Estimated by a model fitted to DFT

Within ML-HSE06 hybrid DFT, a nitrogen–zirconium defect pair (N_O–Zr_Al) in theta-alumina is found to have a complex binding energy (N_O⁰ + Zr_Al⁺ -> (N_O-Zr_Al)⁺, isolated defects minus complex) of -0.1 eV.
An arsenic–fluorine defect pair (As_Hf–F_O) in monoclinic hafnium oxide was studied in ML-estimated HSE06 hybrid DFT, where its complex binding energy (As_Hf³⁻ + F_O⁺ -> (As_Hf-F_O)²⁻, isolated defects minus complex) equals 1.2 eV.
Within estimated HSE06 hybrid DFT, Ga on Si's site next to Se on Si's site in diamond cubic Si [Fd-3m] is found to have a complex binding energy (Ga_Si⁻ + Se_Si⁺ -> (Ga_Si-Se_Si)⁰, isolated defects minus complex) of 0.99 eV.
F on C's site next to Sn on Si's site in 4H-SiC [P63mc] was studied in surrogate HSE06 hybrid DFT, where its complex binding energy (F_C⁻ + Sn_Si⁰ -> (F_C-Sn_Si)⁻, isolated defects minus complex) equals 1.31 eV.
A manganese–tantalum defect pair (Mn_Mo–Ta_Mo) in 2H-molybdenum disulfide [P6₃/mmc] was studied in ML-estimated HSE06 hybrid DFT, where its complex binding energy (Mn_Mo⁺ + Ta_Mo⁻ -> (Mn_Mo-Ta_Mo)⁰, isolated defects minus complex) equals 0.36 eV.
Within ML-estimated HSE06 hybrid DFT, Mo on Sn's site next to interstitial F in alpha-SnO [P4/nmm] is found to have a complex binding energy (Mo_Sn²⁺ + Fᵢ⁻ -> (Mo_Sn-Fᵢ)⁺, isolated defects minus complex) of 0.64 eV.
Br on N's site next to Zr on Al's site in wurtzite AlN [P63mc] was studied in surrogate HSE06 hybrid DFT, where its complex binding energy (Br_N⁰ + Zr_Al⁺ -> (Br_N-Zr_Al)⁺, isolated defects minus complex) equals 1.07 eV.
Within ML-estimated HSE06 hybrid DFT, boron on the zinc site paired with tungsten on the indium site in IGZO [P2/m] (ordered alloy) is found to have a complex binding energy (neutral pair from neutral constituents, isolated defects minus complex) of -0.14 eV.
A beryllium–beryllium defect pair (Be_Si–Be_Si) in β-silicon nitride was studied in ML-estimated HSE06 hybrid DFT, where its complex binding energy (neutral pair from neutral constituents, isolated defects minus complex) equals 1.16 eV.
Within ML-estimated HSE06 hybrid DFT, an arsenic–lanthanum defect pair (As_O–La_Zn) in zinc oxide (ZnO) is found to have a complex binding energy (E_F at the VBM, isolated defects minus complex) of -0.61 eV.
Within ML-estimated HSE06 hybrid DFT, Y on Ga's site next to Y on Ga's site in wurtzite GaN [P63mc] is found to have a complex binding energy (Y_Ga⁰ + Y_Ga⁰ -> (Y_Ga-Y_Ga)⁰, isolated defects minus complex) of -0.11 eV.
Within ML-HSE06 hybrid DFT, a barium–hydrogen defect pair (Ba_Ga–Hᵢ) in monoclinic gallium oxide is found to have a complex binding energy (Ba_Ga⁺ + Hᵢ⁺ -> (Ba_Ga-Hᵢ)²⁺, isolated defects minus complex) of 0.32 eV.
An arsenic–zinc defect pair (As_Si–Zn_Si) in α-quartz silica was studied in ML-HSE06 hybrid DFT, where its complex binding energy (As_Si⁻ + Zn_Si²⁻ -> (As_Si-Zn_Si)³⁻, isolated defects minus complex) equals -1.37 eV.
Within ML-HSE06 hybrid DFT, a germanium-vacancy complex (Ge_C–V_C) in cubic diamond (carbon) is found to have a complex binding energy (Ge_C⁰ + V_C⁻ -> (Ge_C-V_C)⁻, isolated defects minus complex) of 6.71 eV.
The complex formed by tin incorporated on the gallium sublattice and the vanadium interstitial in gallium arsenide (GaAs) was studied in ML-estimated HSE06 hybrid DFT, where its complex binding energy (Sn_Ga⁺ + vanadiumᵢ²⁺ -> (Sn_Ga-vanadiumᵢ)³⁺, isolated defects minus complex) equals -0.63 eV.
Within estimated HSE06 hybrid DFT, a scandium–tungsten defect pair (Sc_Zr–W_Zr) in monoclinic zirconia is found to have a complex binding energy (Fermi level at the host's own trapped hole's level, isolated defects minus complex) of 0.05 eV.
Within surrogate HSE06 hybrid DFT, a vacancy–cobalt defect pair (V_N–Coᵢ) in h-boron nitride is found to have a complex binding energy (V_N⁺ + Coᵢ⁺ -> (V_N-Coᵢ)²⁺, isolated defects minus complex) of 0.27 eV.
C on La's site next to O on La's site in hexagonal La2O3 [P-3m1] was studied in ML-predicted HSE06 hybrid DFT, where its complex binding energy (C_La⁺ + O_La³⁺ -> (C_La-O_La)⁴⁺, isolated defects minus complex) equals 1.13 eV.
Within ML-HSE06 hybrid DFT, a hydrogen–potassium defect pair (Hᵢ–Kᵢ) in bixbyite indium oxide [Ia3̄] is found to have a complex binding energy (Fermi level at the host's own trapped hole's level, isolated defects minus complex) of -0.19 eV.
The complex formed by sodium incorporated on the indium sublattice and the vanadium interstitial in indium phosphide (InP) was studied in estimated HSE06 hybrid DFT, where its complex binding energy (neutral pair from neutral constituents, isolated defects minus complex) equals 3.24 eV.